Task: estimate the ML-r2SCAN result for LaMgNiGa2 (No. 44).
Answer: phonon-limited resistivity at 300 K 29.0 μΩ cm

Task: estimate the ML-r2SCAN result for Nb2V3Sn (P63/mmc).
Answer: phonon-limited resistivity at 300 K 103 μΩ cm

Q: What does ML-PBEsol give for Pt2FeHf (No. 225)?
A: The phonon-limited resistivity at 300 K is 24.9 μΩ cm.

Task: estimate the ML-r2SCAN result for Rh7ZrO12 (R-3).
Answer: phonon-limited resistivity at 300 K 73 μΩ cm